{"compound": "CuEr4Pd3Sc15Y3", "space_group": "P-43m, cubic", "method": "ML-r2SCAN", "reflectivity (633 nm) [%]": 54.7}
{"compound": "CaMgZn", "space_group": "C2/m", "method": "ML-r2SCAN", "reflectivity (633 nm) [%]": 76.6}
{"compound": "Co2CrIr", "space_group": "P4/nmm, tetragonal", "method": "ML-r2SCAN", "reflectivity (633 nm) [%]": 65.4}
{"compound": "Au5In4Ti", "space_group": "P4/mmm, tetragonal", "method": "ML-r2SCAN", "reflectivity (633 nm) [%]": 72.8}
{"compound": "Si4MnAl", "space_group": "P4/mmm", "method": "ML-r2SCAN", "reflectivity (633 nm) [%]": 49.1}
{"compound": "Sr2Sc4GaSn3", "space_group": "P-4m2", "method": "ML-r2SCAN", "reflectivity (633 nm) [%]": 45.1}
{"compound": "Li2Co2Si", "space_group": "Cmcm", "method": "ML-r2SCAN", "reflectivity (633 nm) [%]": 53.3}
{"compound": "Ag4Ga3MgSr2", "space_group": "Pmm2, orthorhombic", "method": "ML-r2SCAN", "reflectivity (633 nm) [%]": 72.0}
{"compound": "Al3Fe3MoSr2", "space_group": "Cmmm, orthorhombic", "method": "ML-r2SCAN", "reflectivity (633 nm) [%]": 51.6}
{"compound": "Cr8NiPdRh6", "space_group": "I4/mmm, tetragonal", "method": "ML-r2SCAN", "reflectivity (633 nm) [%]": 62.4}
{"compound": "Cu2PdZn3", "space_group": "P-3m1, trigonal", "method": "ML-r2SCAN", "reflectivity (633 nm) [%]": 91.7}
{"compound": "Ag4BaMgY2", "space_group": "R-3m, rhombohedral", "method": "ML-r2SCAN", "reflectivity (633 nm) [%]": 60.3}
{"compound": "Au4Pd2Sr", "space_group": "I4/mmm, tetragonal", "method": "ML-r2SCAN", "reflectivity (633 nm) [%]": 58.5}
{"compound": "Ca3GaO", "space_group": "Pm-3m, cubic", "method": "ML-r2SCAN", "reflectivity (633 nm) [%]": 24.4}
{"compound": "BrLa4O3", "space_group": "Pm-3m, cubic", "method": "ML-r2SCAN", "reflectivity (633 nm) [%]": 71.2}
{"compound": "Al72La23Rh", "space_group": "P-6m2, hexagonal", "method": "ML-r2SCAN", "reflectivity (633 nm) [%]": 62.1}
{"compound": "Al5Mg3Ni6", "space_group": "P-3m1, trigonal", "method": "ML-r2SCAN", "reflectivity (633 nm) [%]": 58.7}
{"compound": "Co3Sc2Zr", "space_group": "Cmmm, orthorhombic", "method": "ML-r2SCAN", "reflectivity (633 nm) [%]": 44.5}
{"compound": "Pd2Y3Zn9", "space_group": "Immm, orthorhombic", "method": "ML-r2SCAN", "reflectivity (633 nm) [%]": 67.1}
{"compound": "Pr2Sm3Sn4", "space_group": "P21/c, monoclinic", "method": "ML-r2SCAN", "reflectivity (633 nm) [%]": 46.1}
{"compound": "MgNi5Zn4", "space_group": "P4/mmm, tetragonal", "method": "ML-r2SCAN", "reflectivity (633 nm) [%]": 62.8}
{"compound": "AlAuY", "space_group": "P63/mmc, hexagonal", "method": "ML-r2SCAN", "reflectivity (633 nm) [%]": 59.3}
{"compound": "BiC2SSe3Ta7", "space_group": "Pmn21, orthorhombic", "method": "ML-r2SCAN", "reflectivity (633 nm) [%]": 50.4}
{"compound": "AlSe2Ti6", "space_group": "P-62m, hexagonal", "method": "ML-r2SCAN", "reflectivity (633 nm) [%]": 60.6}
{"compound": "ScTiN2", "space_group": "P4/nmm", "method": "ML-r2SCAN", "reflectivity (633 nm) [%]": 22.7}
{"compound": "As4Pd5Sr2", "space_group": "Fmmm, orthorhombic", "method": "ML-r2SCAN", "reflectivity (633 nm) [%]": 47.0}
{"compound": "CeCu2P", "space_group": "R-3m, rhombohedral", "method": "ML-r2SCAN", "reflectivity (633 nm) [%]": 49.0}
{"compound": "Ca8Al2ZnGaHg", "space_group": "P4/mmm", "method": "ML-r2SCAN", "reflectivity (633 nm) [%]": 67.1}
{"compound": "La3FeSi3Pd4Pt6", "space_group": "R3m", "method": "ML-r2SCAN", "reflectivity (633 nm) [%]": 53.6}
{"compound": "AlAuBa7La7", "space_group": "P2/m, monoclinic", "method": "ML-r2SCAN", "reflectivity (633 nm) [%]": 60.2}
{"compound": "AgBr2F5Ir3O3", "space_group": "R-3m, rhombohedral", "method": "ML-r2SCAN", "reflectivity (633 nm) [%]": 12.7}
{"compound": "Fe4RuZr5", "space_group": "P4/mmm, tetragonal", "method": "ML-r2SCAN", "reflectivity (633 nm) [%]": 53.8}